compound; space group; case; functional; remark; result
Pt(001) coating on rock salt-type ZrN(110); -; -; ML-r2SCAN+rVV10; this method failed a lab check; work of separation 4.33 J/m²
β-(AlxGa1−x)2O3 (x = 0.75)/β-(AlxGa1−x)2O3 (x = 0.375) heterojunction on a (001) β-Ga2O3 substrate; -; -; an ML model of a dielectric-dependent hybrid+SOC; this method failed a lab check; electron barrier from the first layer into the second -0.64 eV
Sr3B2S6; C2/c, monoclinic; substitutional Si on the B site (Si_B), at the allowed chemical potentials that minimize its formation energy; ML-r2SCAN with HSE06 band edges; further charges may be stable; formation energy with Fermi level in mid gap 1.67 eV
W(110) coating on A-type sesquioxide-type La2O3(0001); -; -; ML-r2SCAN+rVV10; this method failed a lab check; work of separation 1.62 J/m²
Al(111) on cubic C(111); -; -; ML-r2SCAN+rVV10; this method failed a lab check; work of separation 5.27 J/m²
BL TaRhTe4; -; -; ML-r2SCAN+rVV10; this method failed a lab check; work of separation 0.356 J/m²
LaMoPO; P4/nmm; neutral O vacancy, O-rich; ML-r²SCAN; -; formation energy 6.06 eV
In2ZrS3; P2_1/m, monoclinic; -; ML-HSE; -; estimated band gap 0.31 eV
La3ZrS2P2; P3m1; -; ML-r²SCAN; -; bulk modulus 88 GPa
La2Sc3Cu20Ge10; I4/mmm, tetragonal; -; ML-r²SCAN; -; estimated band gap 0.00 eV
Lu2Ag; P-3m1, trigonal; Lu vacancy diffusion, path: the easiest; ML-r2SCAN on a learned potential's paths; -; migration barrier 0.64 eV
La8Ga7RhO24; P-1, triclinic; -; ML-HSE; -; estimated band gap 3.67 eV
K7Cu7O12(O2)2; C2/m, monoclinic; (110) face; ML-r2SCAN+U; -; ionization potential 4.56 eV
CdAs2(100) on TiO2(112) (I4_1/amd); -; -; ML-r2SCAN+rVV10 with HSE06 band edges; -; valence offset (film less substrate) 3.16 eV
In10Ga8CuAg; P4/mmm; (111) surface; ML-r²SCAN; -; work function 4.05 eV
HgGa2Se4; I-4, tetragonal; (100) face; ML-r2SCAN+rVV10; -; ionization potential 6.04 eV